{"formula": "(101)-oriented Dion–Jacobson perovskite RbSr₂Nb₃O₁₀ surface", "case": "from the bulk band edges", "xc": "ML-r²SCAN", "VBM depth below vacuum [eV]": 5.76}
{"formula": "(001)-oriented Ta₂CuGa₂ surface", "sg": "No. 12", "xc": "an ML model of the study of adsorption in HSE06 (starting from r2SCAN's structures)", "oxygen adsorption energy calculated with the HSE06 hybrid functional [eV]": -0.62}